Estimates, from a fitted model

Columns: ML-estimated enthalpy of formation [eV per atom]; ML-estimated atomic volume [Å³]; ML-estimated melting temperature [kelvin]
NaClO2F2 | -1.02, 14.66, 386
Pb3Pt5 | -0.26, 19.13, 1260
Tl3SbTe4 | -0.22, 33.1, 705
GdIr5 | -0.28, 17.05, 2523
orthorhombic NbGeB (#63) | -0.59, 12.67, 2104
Rb2Hf3Cr4O19 | -2.46, 16.43, 1407
Cr2InNaO8 | -1.79, 14.26, 1034
BaHg3 | -0.45, 28.2, 845